crystal; space group; method; highest plasma frequency [eV]
Sc18Cr2Si6Sb3Te13; Pnma; ML-r2SCAN+rVV10; 2.10